F$_{8}$Sr$_{2}$Ti (space group C2/m) was studied in ML-DFT (r2SCAN), where its m$_{h}$ equals 9.1 m_0.
Within ML-r2SCAN+rVV10, amorphous W64In17Al12Ga7 oxide (remark: a learned potential made the glass) is found to have a formation energy per atom of -2.26 eV atom⁻¹.